Compound, Theory, Remark, Ideal work of separation [J m-2]
Pm-3m NiAl(110) on Cmc21 Si2N2O(110), ML-r²SCAN+rVV10, this method failed a lab check, 1.74